A fitted model's guesses for real and hypothetical materials (not calculations):

RbPt4Ge3 in Cmcm, (010) slab | ML-r2SCAN | E_surf 0.39 J/m²
Sr3Lu4O9 in R3 | ML-HSE06 (remark: without LO-TO splitting) | top zone-centre optical mode 671 cm^-1